crystal & space group & functional & result \\
\hline
rhombohedral Bi$_2$Te$_2$S(0001)/cubic BeSe(110) heterostructure & - & ML-r2SCAN+rVV10 with HSE06 band edges & valence band offset of the film with respect to the substrate 1.0 eV \\
Sr4SbPCl2 & Pm-3m & ML-hybrid DFT (HSE06) & predicted bandgap 1.7 eV \\
Sb3O4F & P2/c & ML-DFT (r2SCAN) & formation energy -1.6 eV/atom \\
SnY$_4$SbN & Cmcm & ML-r2SCAN+rVV10 & Drude plasma energy ħΩ_p 2.4 eV \\